Estimates, from a fitted model

# ML-estimated modulus of rigidity [GPa]; ML-estimated thermal conductivity [W/(cm K)]; ML-estimated energy of formation [eV/at.]; ML-estimated average atomic volume [Å³]; ML-estimated bulk modulus [GPa]
PbBeSmKF10 17.8 0.0101 -3.16 14.55 34.5
Mo5GeB2 139 0.220 -0.36 12.71 272
AuAgSe2O8 13.4 0.0166 -0.54 14.24 35.6
Na6Zn2Ge3W3O20 29.8 0.0167 -2.13 13.03 69
CaDy2Al2O7 111 0.0311 -3.68 10.91 185
Pb0.85Os0.15 14.3 0.078 0.07 27.4 50.1
triclinic SrNaBO3 (P-1, No. 2) 34.3 0.0207 -2.84 12.48 72
MnRuZr 65 0.091 -0.36 16.04 170
BeN0.2As1.8 52 0.075 -0.24 17.46 79
MgHf2Pr2O8 82 0.0224 -3.71 13.12 157
La2Sr2O2S3 33.0 0.0162 -2.92 22.8 65
Zr0.73Nb0.27 21.5 0.128 -0.05 21.8 98
CrCoCu (Fm-3m) 79 0.271 0.09 11.79 162
CrCu3N4 43.8 0.095 0.11 11.28 129
PtPb2Au (Cmcm) 23.6 0.318 -0.24 22.4 87
Mg2SiS4 32.6 0.0245 -1.37 19.82 60
InTe2 13.3 0.0074 -0.30 32.6 26.5
Pb4Pd3 23.3 0.202 -0.29 22.0 78
Fe3Co5 80 1.21 -0.09 11.61 175
Co2CsF7 21.6 0.0162 -2.38 15.14 35.7
Ta0.94Nb0.06C0.99 221 0.499 -0.74 10.99 345
Nb3Ba2LiO10 61 0.0148 -3.05 13.65 107
Ta2Hf3Lu2GeO16 82 0.0221 -3.41 11.56 192
Pt3Ni7 81 0.89 -0.09 12.33 214
Cu0.05Ni0.95 81 1.40 -0.01 10.94 185
orthorhombic CoTm2Ge4 (Ibam, No. 72) 53 0.082 -0.66 18.50 104
PDyCuSe3 23.8 0.0127 -0.96 22.7 48.5
Rh2Ni2Ta 103 0.404 -0.40 13.28 234
AlGe 39.6 0.103 -0.05 20.3 69
Al2BaSm2O7 99 0.0316 -3.63 12.22 157
MoSrAs2SO11 27.0 0.0182 -1.89 14.05 46.5
NbF 47.4 0.253 -1.60 14.62 106